Rough figures, taken from calculations and perturbed at random.

Note that the approximate HSE06 donor ionization energy (0/+) for a pair made of fluorine replacing sulfur and chlorine replacing sulfur (FS–ClS) in molybdenite (molybdenum disulphide) (P6_3/mmc) is 0.2 eV.
The (+/2+) defect level below the bottom of the conduction band that approximate HSE06 assigns to Ge on Si's site next to Mg on Si's site in α-quartz SiO2 (P3221) (remark: the host may rearrange around Ge_Si–Mg_Si(+2); the host may rearrange around Ge_Si–Mg_Si(+1)) is about 7.4 eV.
In this work, the (-/+) defect level below the bottom of the conduction band for a pair made of silicon replacing zirconium and fluorine replacing oxygen (SiZr–FO) in baddeleyite (zirconium dioxide) at the approximate HSE06 level is about 0.3 eV.
Estimated (-/0) defect level below the bottom of the conduction band for a pair made of phosphorus replacing nitrogen and calcium replacing gallium (PN–CaGa) in wurtzite gallium nitride (P6_3mc) (remark: Ca_Ga–P_N can rearrange into a lower defect) (approximate HSE06): about 1.96 eV.
For a pair made of carbon replacing boron and carbon replacing boron (CB–CB) in boron nitride (F-43m), we find the approximate HSE06 donor ionization energy (0/+) to be 1.66 eV.
Result for a pair made of tin replacing hafnium and niobium replacing hafnium (SnHf–NbHf) in monoclinic hafnia (P2_1/c), approximate HSE06 level, donor ionization energy (0/+): about 2.2 eV.
Checked the approximate HSE06 (-/0) defect level below the bottom of the conduction band for a pair made of substitutional oxygen and substitutional magnesium (OC–MgC) in diamond (carbon) and got 3.04 eV.
The approximate HSE06 number for the (-/0) defect level below the bottom of the conduction band of a pair made of the hydrogen interstitial and a nitrogen-site vacancy (H_i–V_N) in h-boron nitride (P6_3/mmc) is 0.3 eV.
For Al on Si's site in HfSiO4 (I41/amd), we find the approximate HSE06 donor ionization energy (0/+) to be about 6.90 eV.
System: La on Zr's site next to N on O's site in HfZrO4 (Pc, an ordered alloy); functional: approximate HSE06; (+/2+) defect level below the bottom of the conduction band: 4.23 eV.
